LiSrBr3 (#63); ML-DFT (r2SCAN); volume per atom 28 Å³ per atom
Li2ZrGe2O7 (#15); ML-DFT (r2SCAN); vibrational contribution to the free energy at 50 K 74 meV per atom